Machine-learning estimates, not calculations

Within surrogate r2SCAN+rVV10, the P6/mmm VB2(10-11)/Fm-3m Na2Se(111) interface (remark: this method failed a lab check: work of separation) is found to have a work of separation W_sep of 0.59 J m⁻².

Within surrogate r2SCAN+rVV10, the R-3m RbTbSe2(10-11)/P-3m1 La2O2Se(01-11) interface is found to have a work of separation W_sep of 0.65 J m⁻².

the interface between Al(111) and fluorite-structured NiSi2(111) was studied in surrogate r2SCAN+rVV10 (remark: this method has passed no lab check, and failed one on pairs that react), where its work of separation W_sep equals 1.88 J m⁻².

Within surrogate r2SCAN+rVV10, P63/mmc V2GaC(10-10) on I41/amd HfSiO4(100) (remark: this method failed a lab check: work of separation) is found to have a work of separation W_sep of 0.67 J m⁻².

the Fm-3m Rh(110)/I-42m Cu2CdSiTe4(103) interface was studied in surrogate r2SCAN+rVV10 (remark: this method failed a lab check: work of separation), where its work of separation W_sep equals 3.04 J m⁻².

the interface between Nb(110) and scheelite-structured BaWO4(001) was studied in surrogate r2SCAN+rVV10 (remark: this method failed a lab check: a work of adhesion's change between two substrates), where its work of separation W_sep equals 1.47 J m⁻².

P6/mmm YGa2(10-11) on Fm-3m LaSe(100) was studied in surrogate r2SCAN+rVV10, where its work of separation W_sep equals 1.22 J m⁻².

the Pm-3m SmRh(111)/Pm-3m HoRh(100) interface was studied in surrogate r2SCAN+rVV10, where its work of separation W_sep equals 3.84 J m⁻².

the I4/mcm Cr5B3(001)/P4/mmm NbIr(100) interface was studied in surrogate r2SCAN+rVV10, where its work of separation W_sep equals 5.47 J m⁻².

Within surrogate r2SCAN+rVV10, the Cmcm V2B3(010)/P63/mmc BN(0001) interface (remark: this method failed a lab check: work of separation) is found to have a work of separation W_sep of 1.3 J m⁻².

Within surrogate r2SCAN+rVV10, the Pnma NiGe(001)/P6/mmm YGa2(10-11) interface is found to have a work of separation W_sep of 2.24 J m⁻².

Pm-3m TbMg(100) on I4/mmm Ba2ZrS4(101) was studied in surrogate r2SCAN+rVV10 (remark: this method failed a lab check: work of separation), where its work of separation W_sep equals 1.98 J m⁻².

Within surrogate r2SCAN+rVV10, the Fd-3m PrPt2(110)/P4/mbm Nb3B2(110) interface is found to have a work of separation W_sep of 4.05 J m⁻².

Al(111) on LiNbO3(11−20) (lithium niobate structure) was studied in surrogate r2SCAN+rVV10 (remark: this method failed a lab check: a work of adhesion's change between two substrates), where its work of separation W_sep equals 1.29 J m⁻².

Within surrogate r2SCAN+rVV10, the interface between CoAl(110) and lithiophosphate-structured Li3PO4(010) (remark: this method failed a lab check: a work of adhesion's change between two substrates) is found to have a work of separation W_sep of 0.52 J m⁻².

Within surrogate r2SCAN+rVV10, Fm-3m ScSb(100) on P63/mmc YCuO2(11-20) (remark: this method failed a lab check: work of separation) is found to have a work of separation W_sep of 1.08 J m⁻².

Within surrogate r2SCAN+rVV10, Fm-3m Rh(110) on P-6m2 WC(11-20) is found to have a work of separation W_sep of 4.81 J m⁻².

the Pbcn V2C(110)/P63/mmc C(0001) interface was studied in surrogate r2SCAN+rVV10, where its work of separation W_sep equals 1.46 J m⁻².

the Pm-3m SrZrO3(110)/F-43m BeSe(110) interface was studied in surrogate r2SCAN+rVV10, where its work of separation W_sep equals 1.14 J m⁻².

the Fm-3m AcH2(111)/C2/c BiVO4(010) interface was studied in surrogate r2SCAN+rVV10 (remark: this method failed a lab check: work of separation), where its work of separation W_sep equals 1.9 J m⁻².

Within surrogate r2SCAN+rVV10, the I41/amd YSi2(001)/Fm-3m Li2O(111) interface (remark: this method failed a lab check: work of separation) is found to have a work of separation W_sep of 0.73 J m⁻².

the I-4 Zr3Te(100)/P63/mmc Tb(10-10) interface was studied in surrogate r2SCAN+rVV10, where its work of separation W_sep equals 2.46 J m⁻².

Within surrogate r2SCAN+rVV10, the R-3m Bi2GeTe4(0001)/R-3m MgAl2Se4(0001) interface is found to have a work of separation W_sep of 0.19 J m⁻².

Within surrogate r2SCAN+rVV10, Pnma NiSi(011) on R-3m YOF(0001) (remark: this method failed a lab check: work of separation) is found to have a work of separation W_sep of 0.57 J m⁻².